Surrogate-model predictions

When trigonal TiSe<sub>2</sub>(0001) on top of tetragonal CrO<sub>2</sub>(110) is calculated with ML-predicted r2SCAN+rVV10, the separation work is 0.7 J/m².
We ran ML-predicted r2SCAN+rVV10 on Pm-3m SrTiO3(100) on C2/c Y2MoO6(100) and found that its separation work is 1.5 J/m².
When anti-ThCr2Si2-type Gd<sub>2</sub>BiO<sub>2</sub>(001) on top of fcc Pb(100) is calculated with ML-predicted r2SCAN+rVV10, the separation work is 1.5 J/m².
We ran ML-predicted r2SCAN+rVV10 on I4/mcm Zr2Ni(101) on I41/amd Sn(110) and found that its separation work is 3.1 J/m².
When D03 LaMg<sub>3</sub>(111) on top of orthorhombic GeSe(100) is calculated with ML-predicted r2SCAN+rVV10 (remark: this method failed a lab check: work of separation), the separation work is 1.7 J/m².
When hexagonal K<sub>3</sub>P(10-10) on top of tetragonal KAgO(101) is calculated with ML-predicted r2SCAN+rVV10, the separation work is 0.5 J/m².
When monoclinic MoO<sub>2</sub>(10-1) on top of half-Heusler ZrCoBi(110) is calculated with ML-predicted r2SCAN+rVV10 (remark: this method failed a lab check: work of separation), the separation work is 2.1 J/m².
When I4/mcm Nb5Si3(100) on I4/mcm Fe2B(101) is calculated with ML-predicted r2SCAN+rVV10, the separation work is 4.2 J/m².
When cubic ZrRu(111) on top of rhombohedral CaGa<sub>2</sub>As<sub>2</sub>(10-14) is calculated with ML-predicted r2SCAN+rVV10 (remark: this method failed a lab check: work of separation), the separation work is 2.6 J/m².
We ran ML-predicted r2SCAN+rVV10 on hexagonal Tm(10-11) on top of cubic Rb<sub>2</sub>SnCl<sub>6</sub>(111) (remark: this method failed a lab check: work of separation) and found that its separation work is 2.2 J/m².
We ran ML-predicted r2SCAN+rVV10 on Ru(0001) on KBr(001) (remark: this method failed a lab check: a work of adhesion's change between two substrates) and found that its ideal work of separation (W<sub>sep</sub>) is 0.6 J/m².
We ran ML-predicted r2SCAN+rVV10 on Fm-3m Rb2PtCl6(110) on Pm-3m SrTiO3(100) and found that its separation work is 0.3 J/m².